ML-r2SCAN with hybrid band edges predicts that amorphous Zr0.7Y0.3O1.85 on monolayer MoSe2 (remark: a learned potential made the glass; this method failed a lab check) has a barrier height for electrons going from MoSe₂ to Zr₀.₇Y₀.₃O₁.₈₅ of 2.0 eV.
ML-r2SCAN+rVV10 predicts that HgInAlS₄ (I-4, tetragonal) has an estimated band gap E_g of 2.0 eV.
ML-r²SCAN gives a (0 0 1) slab of RbSr₂BiS₅ (Immm, orthorhombic) a specific surface energy of 0.3 J/m^2.
ML-r2SCAN+rVV10 gives niobium(II) oxide (Pm-3m, cubic) a modulus of rigidity of 168 GPa.
ML-r2SCAN+rVV10 gives AgTaWO₆ (Pmm2, orthorhombic) an effective mass of electrons of 1.0 m0.
ML-r2SCAN+U predicts that PbTaO₄ (I4₁22, tetragonal) has a modulus of rigidity of 63 GPa.
ML-r2SCAN+rVV10 with HSE06 band edges gives Ru(0001)/scheelite-structured CaMoO₄(112) an electron Schottky barrier of 0.8 eV.
ML-r²SCAN gives amorphous SiO2/HfO2 with an oxide layer of 75% Yb and 25% Ga (remark: a learned potential made the glass; this method failed a lab check; the HfO2 is largely crystalline) a threshold voltage shift ΔV_th of -0.18 V.
an ML model of the study of a defect (r2SCAN, against HSE06's band edges, with one trapped carrier's self-interaction removed) gives the F_O defect in Ba₇Sr₃Zr₆O₂₂ (P2/m, monoclinic) (remark: further charges may be stable) a defect formation energy E_f (E_F at midgap, most favorable chemical potentials) of -1.4 eV.
ML-r²SCAN gives KCl₂AtO₈ (C2/m, monoclinic) an estimated band gap E_g of 3.4 eV.
ML-r²SCAN gives the LaPd₅/Ge(110) contact an interfacial energy of -0.5 J/m^2.
ML-r²SCAN gives CaRu₂Zn₂C (P4/mmm, tetragonal) a plasma energy ħω_p of 3.5 eV.
ML-r²SCAN gives the NbCr₂/SiGe(001) contact an interfacial energy of 0.5 J/m^2.
ML-PBEsol + spin-orbit coupling predicts that AcAg₇Bi₂Ir₃ (P-6m2, hexagonal) has an intrinsic resistivity at 300 K of 33 μΩ-cm.
ML-r2SCAN+rVV10 predicts that Zn₉HgTe₇Se₃ (I-42d, tetragonal) has a m_h* of 0.5 m0.
ML-r²SCAN predicts that a dilute Pt solute in Sn (Fd-3m) has an E_sol relative to the pure solute element of 0.1 eV.
ML-r²SCAN predicts that NaScCuAgF₇ (Cm, monoclinic) has an effective mass of electrons of 23 m0.
ML-r²SCAN gives a (0 1 3) slab of Sr₃Ni₄Ge₄ (Immm, orthorhombic) an E_vac − E_F of 3.2 eV.
ML-HSE06 predicts that a (1 1 0) slab of Nd₂SbF₃ (Pbcn, orthorhombic) (from the bulk band edges) (remark: 4f levels left out) has an E_vac − E_VBM of 3.8 eV.
ML-r²SCAN gives NaInSi₇N₂ (P2₁/m, monoclinic) (temperature: 300) an isotropic average of the lattice thermal conductivity tensor at 300 K without isotopic disorder (phonon Boltzmann equation, r2SCAN meta-GGA) of 11 W/(m K).
ML-r²SCAN predicts that a (0 0 1) slab of K₄CdOF₄ (P4/nmm, tetragonal) has an E_vac − E_VBM of 2.7 eV.
ML-RPBE predicts that a (1 0 1) slab of Sr₅AgAu₂ (I4/mcm, tetragonal) has a CH₃ adsorption energy (RPBE) of 0.4 eV.
ML-r²SCAN predicts that bismuth orthoniobate (Pnna, orthorhombic) has an isotropic average of the lattice thermal conductivity tensor at 300 K without isotopic disorder (phonon Boltzmann equation, r2SCAN meta-GGA) of 2.6 W/(m K).
ML-HSE06 predicts that amorphous Si97Y3 oxide (remark: a learned potential made the glass) has an estimated electronic gap counting tail states of 6.3 eV.